Machine-learning estimates, not calculations

Q: What does surrogate r²SCAN+rVV10 give for P21/c MoO2(10-1) on Cmc21 Zn2PN3(100) (remark: this method failed a lab check: work of separation)?
A: The separation work is 0.8 J/m2.

Task: estimate the surrogate r²SCAN+rVV10 result for Ir2P(111) (Fm-3m) grown on Nb4O5(201) (P42/nmc).
Answer: separation work 2.4 J/m2

Q: What does surrogate r²SCAN+rVV10 give for Cmcm Sr2Ta2O7(010) on I4mm BaSrTi2O6(100) [perovskite (110)]?
A: The separation work is 1 J/m2.

Q: What does surrogate r²SCAN+rVV10 give for YbPd(111) (Pm-3m) grown on Pd3Sn(111) (Pm-3m)?
A: The separation work is 2.7 J/m2.

Q: What does surrogate r²SCAN+rVV10 give for Ta2AlC(0001) (P63/mmc) grown on Li2S(111) (Fm-3m) (remark: this method failed a lab check: work of separation)?
A: The separation work is 1.1 J/m2.

Task: estimate the surrogate r²SCAN+rVV10 result for Fm-3m Pd(100) on P-3m1 Ti2O(10-10).
Answer: separation work 5.5 J/m2

Task: estimate the surrogate r²SCAN+rVV10 result for Fd-3m Ge(110) on C2/m Al2O3(100).
Answer: separation work 0.3 J/m2

Task: estimate the surrogate r²SCAN+rVV10 result for ZnSiAs2(110) (I-42d) grown on FeSi(110) (P213).
Answer: separation work 2 J/m2

Task: estimate the surrogate r²SCAN+rVV10 result for the W(110)–layered boron nitride-structured BN(0001) interface (remark: this method failed its lab check).
Answer: ideal work of separation (W_sep) 0.9 J/m2

Q: What does surrogate r²SCAN+rVV10 give for TiC(100) (Fm-3m) grown on Pb(111) (Fm-3m)?
A: The separation work is 1.3 J/m2.

Q: What does surrogate r²SCAN+rVV10 give for NbN(10-11) (P-6m2) grown on TiSi2(010) (Cmcm)?
A: The separation work is 3.5 J/m2.

Task: estimate the surrogate r²SCAN+rVV10 result for CaNb2O6(100) (Pbcn) grown on InN(10-10) (P63mc).
Answer: separation work 1.2 J/m2

Q: What does surrogate r²SCAN+rVV10 give for C2/c Bi2Se3O10(100) on P63mc MgTe(11-20)?
A: The separation work is 0.5 J/m2.

Q: What does surrogate r²SCAN+rVV10 give for SrRuO3(100) (Pnma) grown on AlP(110) (F-43m) (remark: this method failed a lab check: work of separation)?
A: The separation work is 2.2 J/m2.

Q: What does surrogate r²SCAN+rVV10 give for Im-3m Li(110) on Pmmn Ag3Sn(100)?
A: The separation work is 1.6 J/m2.

Task: estimate the surrogate r²SCAN+rVV10 result for Ir(001) on TaN-ended TaN(11−21) (ε-TaN structure) (remark: this method has passed no lab check, and failed one on pairs that react).
Answer: ideal work of separation (W_sep) 4.3 J/m2

Task: estimate the surrogate r²SCAN+rVV10 result for the Pt(111)–zinc blende-structured SiC(110) interface (remark: this method failed its lab check).
Answer: ideal work of separation (W_sep) 4.2 J/m2

Q: What does surrogate r²SCAN+rVV10 give for Hf3AlN(010) (Cmcm) grown on Ta2C(01-11) (P-3m1)?
A: The separation work is 4 J/m2.

Q: What does surrogate r²SCAN+rVV10 give for Cu2GeTe3(101) (Imm2) grown on Ba4Sb2O(001) (I4/mmm) (remark: this method failed a lab check: work of separation)?
A: The separation work is 0.9 J/m2.

Q: What does surrogate r²SCAN+rVV10 give for YSi(001) (Cmcm) grown on BaMoO4(101) (I41/a) (remark: this method failed a lab check: work of separation)?
A: The separation work is 1.1 J/m2.

Task: estimate the surrogate r²SCAN+rVV10 result for Fm-3m MgS(100) on Pm-3m TlCl(110).
Answer: separation work 0.5 J/m2

Q: What does surrogate r²SCAN+rVV10 give for Fm-3m NbN(100) on I4/mcm Hf2Si(001)?
A: The separation work is 3.1 J/m2.

Task: estimate the surrogate r²SCAN+rVV10 result for Cu(111) (Fm-3m) grown on FePt(100) (P4/mmm).
Answer: separation work 3.4 J/m2

Task: estimate the surrogate r²SCAN+rVV10 result for Fd-3m LaNi2(100) on F-43m AlAs(110) (remark: this method failed a lab check: work of separation).
Answer: separation work 1.9 J/m2

Q: What does surrogate r²SCAN+rVV10 give for Pm-3m PaIr3(100) on Fm-3m PbTe(100) (remark: this method failed a lab check: work of separation)?
A: The separation work is 2.4 J/m2.

Task: estimate the surrogate r²SCAN+rVV10 result for Ni3Se2(10-11) (R32) grown on SrMg2As2(10-11) (P-3m1) (remark: this method failed a lab check: work of separation).
Answer: separation work 0.8 J/m2

Task: estimate the surrogate r²SCAN+rVV10 result for P-3m1 SrMg2N2(0001) on P63/mmc GaSe(0001).
Answer: separation work 0.5 J/m2

Task: estimate the surrogate r²SCAN+rVV10 result for Rh(110) (Fm-3m) grown on MgTe(10-10) (P63mc) (remark: this method failed a lab check: work of separation).
Answer: separation work 2.1 J/m2

Task: estimate the surrogate r²SCAN+rVV10 result for PtIn2(111) (Fm-3m) grown on TeO2(110) (P41212) (remark: this method failed a lab check: work of separation).
Answer: separation work 0.6 J/m2

Q: What does surrogate r²SCAN+rVV10 give for Ir3Ge7(100) (Im-3m) grown on YNiBi(100) (F-43m) (remark: this method failed a lab check: work of separation)?
A: The separation work is 2.1 J/m2.

Task: estimate the surrogate r²SCAN+rVV10 result for Co2MnGa(111) (Fm-3m) grown on TlBiTe2(0001) (R-3m) (remark: this method failed a lab check: work of separation).
Answer: separation work 1.3 J/m2

Task: estimate the surrogate r²SCAN+rVV10 result for Cmcm SrSn(010) on P63/mmc InGaO3(11-20) (remark: this method failed a lab check: work of separation).
Answer: separation work 1.6 J/m2